Rough figures, taken from calculations and perturbed at random.

Modelling Li_i at the Ge/Si(110) heterointerface (1.59×10¹⁴ cm⁻²) with approximate r2SCAN meta-GGA, one finds that the segregation energy from bulk Si is -0.05 eV.
Approximate r2SCAN (VASP, on a learned potential's structure, coarse mesh) | Σ9(114) W with S_i at GB site 1 | segregation energy per defect | about -3.01 eV
With approximate r2SCAN meta-GGA, the upper limit on E_mig for 3D diffusion for sulfur interstitial migration in gallium oxide Ga₂O₃ (C2/m, β-phase, +2 charge state) is about 2.5 eV.
The approximate r2SCAN+rVV10 with HSE06 band edges value of the p-type SBH for barium peroxide (001) contacted by LaGa₂ (10-12) (remark: this method failed a lab check: a barrier's change between two metals on one substrate) is 3.07 eV.
For the Sn(Hf)–Mg(Hf) pair in monoclinic HfO₂ (P2₁/c), approximate PBE0 gives the trap level E_t − E_v (−2/−4) as about 5.20 eV.
For interfacial Sn occupying Al or Ga lattice sites in the Al₀.₂₅Ga₀.₇₅N/GaN(0001) heterostructure (2.85×10¹⁴ cm⁻²), the energy of segregation to the interface from within Al₀.₂₅Ga₀.₇₅N expected from approximate HSE06 hybrid DFT is 0.03 eV.
The predicted E_b for V(O)•• + V(O)•• -> (V(O)–V(O))•••• (energy released on pairing) for the V(O)–V(O) pair in wurtzite ZnO (P6₃mc) (remark: v_O–v_O(+4) may not be converged), using approximate r2SCAN meta-GGA, is -1.7 eV.
According to approximate HSE06 hybrid DFT, the E_b for neutral defects (energy released on pairing) for La on Hf's site next to N on O's site in HfSiO4 (I41/amd) equals about 1.1 eV.
In the case of hexagonal copper aluminum oxide (10-10) on ruthenium diphosphide (101), the VBO (CuAlO₂ − RuP₂) from approximate r2SCAN+rVV10 with HSE06 band edges is -2.06 eV.
Turning to interfacial As-site N in the In₀.₅Al₀.₅As/In₀.₅Ga₀.₅As(001) heterostructure (1.44×10¹⁴ cm⁻²), the approximate r2SCAN meta-GGA energy of segregation to the interface from within In₀.₅Al₀.₅As amounts to -0.04 eV.
The approximate HSE06 hybrid DFT result for the E_b for neutral defects (energy released on pairing) of the V(S)–N(S) pair in 2H-MoS₂ is 1.33 eV.
Density functional theory with approximate r2SCAN meta-GGA puts the segregation energy per defect for a Σ = 9 (114) CSL boundary in copper with the atom at the expanded site replaced by sulfur at -0.1 eV.
In this work, the VBO (BaCl₂ − Ga₂O₃) for barium chloride (001) on rhombohedral gallium oxide (10-11) at the approximate r2SCAN+rVV10 with HSE06 band edges level is 1.12 eV.
The energy of segregation to the interface from within AlAs obtained with approximate HSE06 hybrid DFT for interfacial Mn occupying Al or Ga lattice sites in the AlAs/GaAs(001) heterostructure (1.56×10¹⁴ cm⁻²) is about 0.0 eV.
With exchange and correlation described by approximate r2SCAN meta-GGA, the energy for Ga-site substitution in the seventh GaAs atomic plane with respect to the main interfacial site for interfacial B occupying Al or Ga lattice sites in the Al₀.₂₅Ga₀.₇₅As/GaAs(001) heterostructure (1.56×10¹⁴ cm⁻²) is 0.05 eV.
In the case of Zr on In's site next to a vacancy of In in bixbyite In2O3 (Ia-3), the metastable trap depth E_c − E_t (0/−1) from approximate HSE06 hybrid DFT is 0.67 eV.
